Rough figures, taken from calculations and perturbed at random

| Formula | Space group | Case | Method | Remark | Result |
|---|---|---|---|---|---|
| alpha-aluminium oxide | - | zirconium dopant on an aluminum site neighboring a fluorine dopant on an oxygen site | approximate HSE | - | binding energy (positive if they attract) (F_O(-1) + Zr_Al(-1) → F_O–Zr_Al(-2)) 2.5 eV |
| Y2O3 | Ia-3 | Zn migration by the vacancy mechanism, bixbyite, on Y's site, paired with a vacancy of Y, charge -4 | approximate r²SCAN | The guest and the vacancy have formal charges of one sign, so they may repel, and be kept together only by the definition | migration barrier (in all three dimensions) 2.75 eV |
| diamond cubic Si | Fd-3m | As on Si's site next to Se on Si's site | approximate HSE | - | binding energy (positive if they attract) (As_Si(+1) + Se_Si(0) → As_Si–Se_Si(+1)) 0.81 eV |
| β-gallia | - | iron dopant on a gallium site neighboring a beryllium dopant on a gallium site | approximate HSE | - | binding energy (positive if they attract) (Be_Ga(-1) + Fe_Ga(-1) → Be_Ga–Fe_Ga(-2)) -0.42 eV |
| hafnium dioxide (HfO₂) | No. 29 | lanthanum dopant on a hafnium site neighboring a lanthanum dopant on a hafnium site | approximate HSE | the host may rearrange around La_Hf–La_Hf(+1); the host may rearrange around La_Hf(+1) | binding energy (positive if they attract) (La_Hf(0) + La_Hf(+1) → La_Hf–La_Hf(+1)) 0.34 eV |
| bixbyite In2O3 | Ia-3 | Mg on In's site next to N on O's site | approximate HSE | - | transition level above valence band (+1/-1) 2.3 eV |
| zinc-blende SiGe | F-43m | vacancy of Ge next to interstitial H, an ordered alloy | approximate HSE | v_Ge–H_i(+1) can rearrange into a lower defect; v_Ge–H_i(0) can rearrange into a lower defect; at or just beyond a band edge in HSE06 | transition level above valence band (+1/0) 0.09 eV |
| Cu | Fm-3m | Ag migration by the vacancy mechanism, fcc, on Cu's site, paired with a vacancy of Cu | approximate r²SCAN | - | migration barrier (in all three dimensions) 0.43 eV |
| indium gallium zinc oxide (InGaZnO₄) | No. 10 | interstitial iron (Feᵢ) diffusion, ordered crystalline, q = +3, unpaired electrons: 5 | approximate r²SCAN | - | migration barrier (along [0 1 0]) 1.44 eV |
| wurtzite gallium(III) nitride | No. 186 | missing gallium atom neighboring a calcium dopant on a gallium site | approximate HSE | Ca_Ga–v_Ga(+2) can rearrange into a lower defect; the host may rearrange around Ca_Ga–v_Ga(+2); Ca_Ga–v_Ga(+1) can rearrange into a lower defect; the host may rearrange around Ca_Ga–v_Ga(+1); Ca_Ga–v_Ga can rearrange into a lower defect | transition level above valence band (+2/+1) 0.88 eV |
| β-Si3N4 | P63/m | C on N's site next to O on N's site | approximate HSE | - | binding energy (positive if they attract) (C_N(0) + O_N(+1) → C_N–O_N(+1)) -0.41 eV |
| zinc(II) oxide (ZnO) | No. 186 | interstitial tin (Snᵢ) diffusion, wurtzite, q = +2 | approximate HSE | - | migration barrier (within the (0 0 1) plane) 0.98 eV |
| alpha-quartz silicon dioxide | No. 154 | oxygen self-interstitial neighboring a germanium dopant on a silicon site | approximate HSE | - | binding energy (positive if they attract) (Ge_Si(0) + O_i(-1) → Ge_Si–O_i(-1)) 0.64 eV |
| wurtzite aluminium nitride | - | lithium dopant on an aluminum site neighboring a gallium dopant on an aluminum site | approximate HSE | - | binding energy (positive if they attract) (Ga_Al(0) + Li_Al(-2) → Ga_Al–Li_Al(-2)) 0.15 eV |
| HfZrO4 | Pc | N on O's site next to Ti on Hf's site, an ordered alloy | approximate HSE | - | binding energy (positive if they attract) (N_O(-1) + Ti_Hf(-1) → N_O–Ti_Hf(-2)) -0.03 eV |
| aluminium arsenide (AlAs) | No. 216 | interstitial tantalum (Taᵢ) diffusion, zinc-blende, q = 0, unpaired electrons: 1 | approximate r²SCAN | The search reached its limit of time before it had tried every likely hop, so a lower path is likelier than usual; If the spin changes on the way, to 3 unpaired electrons, the barrier in r2SCAN could be as low as 2.01 eV | migration barrier (in all three dimensions) 1.93 eV |